Crystal, Functional, Ideal work of separation (unrelaxed) [J/m^2]
monolayer MoSSe (Se side down) on Ti(10-11), ML-r2SCAN+rVV10, 2.6
TiS₃ monolayer/VTe₂, ML-r2SCAN+rVV10, 0.3
MoSSe monolayer (S side down)/Al (100), ML-r2SCAN+rVV10, 0.5
BiOCl monolayer/PtTe, ML-r2SCAN+rVV10, 0.2
PtSe₂ monolayer/Sn (101), ML-r2SCAN+rVV10, 0.5
SnSe₂ monolayer/Ru (101̄1), ML-r2SCAN+rVV10, 6.0
WSSe monolayer (Se side down)/Tl (101̄0), ML-r2SCAN+rVV10, 0.4
PdSe₂ monolayer/graphite, ML-r2SCAN+rVV10, 0.3
BiOCl monolayer/CuZn (110), ML-r2SCAN+rVV10, 0.3
ZrNCl monolayer/Fe (110), ML-r2SCAN+rVV10, 0.4
GaSe monolayer/NiSi₂ (111), ML-r2SCAN+rVV10, 0.3
SnSe monolayer/PtTe, ML-r2SCAN+rVV10, 0.4
GeSe monolayer/In (101), ML-r2SCAN+rVV10, 0.5
PbI₂ monolayer/Y (101̄0), ML-r2SCAN+rVV10, 3.3
MoTe₂ monolayer/Zr (101̄0), ML-r2SCAN+rVV10, 1.8
MoTe₂ monolayer/Sc (0001), ML-r2SCAN+rVV10, 1.6
MoTe₂ monolayer/Cu₃Au (111), ML-r2SCAN+rVV10, 0.9
Sb₂Te₃ monolayer/Y (0001), ML-r2SCAN+rVV10, 3.9
monolayer HfSe2 on Ti3C2Cl2, ML-r2SCAN+rVV10, 0.2
monolayer WSi2N4 on NbSe2, ML-r2SCAN+rVV10, 0.3
GaTe monolayer/Pb (111), ML-r2SCAN+rVV10, 0.3
monolayer PdSe2 on HfN(100), ML-r2SCAN+rVV10, 3.7
arsenene monolayer/Sc (101̄0), ML-r2SCAN+rVV10, 5.8
monolayer BiOI on 1T-TaSe2, ML-r2SCAN+rVV10, 0.2